Machine-learning estimates, not calculations

surrogate HSE06 run on alpha-quartz GeO2 (P3121), nearest-neighbor pair of a missing germanium atom and an I_O substitution finished: binding energy (positive if they attract) (Fermi level at mid-gap) = 5.77 eV
surrogate HSE06 run on InGaZnO4 (P2/m), Be_i defect and a single Si atom replacing In side by side, an ordered alloy finished: binding energy with the Fermi level at mid-gap = -0.12 eV
ML-predicted HSE06 run on bixbyite In2O3, Lu on In's site next to Mg on In's site finished: binding energy associated with Lu_In(0) + Mg_In(0) → Lu_In–Mg_In(0) = 0.1 eV
ML-HSE06 run on silicon, bismuth substituting for silicon paired with magnesium at a silicon site finished: binding energy of the neutral pair = 1.76 eV
ML-HSE06 run on bixbyite Y2O3, complex of a Nb_Y substitution and W on the Y site finished: binding energy (attraction positive) for Nb_Y(+1) + W_Y(+1) → Nb_Y–W_Y(+2) = 0.18 eV
ML-HSE06 run on BN (F-43m), Ga on B's site next to In on B's site finished: binding energy at E_F = the valence band's top = -0.05 eV
ML-predicted HSE06 run on wurtzite AlN, Mn_i interstitial beside Sn at an Al site finished: binding energy for Sn_Al(+1) + Mn_i(+1) → Sn_Al–Mn_i(+2) = -0.42 eV
estimated HSE06 run on zinc-blende BAs, one Sn atom in place of a host B atom and an extra Na atom between lattice sites on neighbouring sites finished: complex binding energy, Sn_B(+1) + Na_i(+1) + 2 e⁻ → Sn_B–Na_i(0) = 0.08 eV
surrogate HSE06 run on diamond, Ag_C-Sr_C pair finished: binding energy of the +1 complex = 7.7 eV
surrogate HSE06 run on β-Si3N4 (P63/m), complex of Zn occupying one Si site and the Cd_Si substitutional defect at nearest-neighbour separation finished: association energy for Cd_Si(0) + Zn_Si(-1) → Cd_Si–Zn_Si(-1) = 0.61 eV
ML-predicted HSE06 run on monoclinic ZrO2 (P21/c), nearest-neighbor pair of Mo in place of one Zr atom and In replacing a Zr atom finished: energy released by the reaction In_Zr(-1) + Mo_Zr(-1) → In_Zr–Mo_Zr(-2) = -0.12 eV
estimated HSE06 run on β-Ga2O3 (C2/m), nearest-neighbour pair of Ni on the Ga sublattice and C substituting for O finished: binding energy of the +5 complex = 1.95 eV